## 2L-HgPSe$_3$
ML-r2SCAN+rVV10 results
remark: this method failed a lab check
work of separation: 0.27 J/m²

## bilayer La2PAs2
ML-r2SCAN+rVV10 results
remark: this method failed a lab check
work of separation: 0.35 J/m²

## 2L-InCl$_3$
ML-r2SCAN+rVV10 results
remark: this method failed a lab check
work of separation: 0.17 J/m²

## 2L-PbBi$_2$Te$_2$S$_2$
ML-r2SCAN+rVV10 results
remark: this method failed a lab check
work of separation: 0.29 J/m²

## 2L-ZnAl$_2$S$_4$ (SG 186)
ML-r2SCAN+rVV10 results
remark: this method failed a lab check
work of separation: 0.45 J/m²

## 2L-Ni$_2$S$_5$
ML-r2SCAN+rVV10 results
remark: this method failed a lab check
work of separation: 0.53 J/m²

## 2L-Mn$_3$S$_4$
ML-r2SCAN+rVV10 results
remark: this method failed a lab check
work of separation: 0.43 J/m²

## 2L-TiTeS
ML-r2SCAN+rVV10 results
remark: this method failed a lab check
work of separation: 0.32 J/m²

## 2L-TaTb$_2$Te$_3$
ML-r2SCAN+rVV10 results
remark: this method failed a lab check
work of separation: 0.39 J/m²

## 2L-Mg$_2$Tl$_2$Se$_5$
ML-r2SCAN+rVV10 results
remark: this method failed a lab check
work of separation: 0.28 J/m²

## bilayer AlI2
ML-r2SCAN+rVV10 results
remark: this method failed a lab check
work of separation: 0.16 J/m²

## bilayer PdC4N2H8O4
ML-r2SCAN+rVV10 results
remark: this method failed a lab check
work of separation: 0.40 J/m²

## 2L-Zr$_3$Br$_8$
ML-r2SCAN+rVV10 results
remark: this method failed a lab check
work of separation: 0.23 J/m²

## bilayer MgBr2 (group 164)
ML-r2SCAN+rVV10 results
remark: this method failed a lab check
work of separation: 0.17 J/m²

## 2L-LuBiTe$_3$
ML-r2SCAN+rVV10 results
remark: this method failed a lab check
work of separation: 0.28 J/m²

## bilayer Sc2S5
ML-r2SCAN+rVV10 results
remark: this method failed a lab check
work of separation: 0.36 J/m²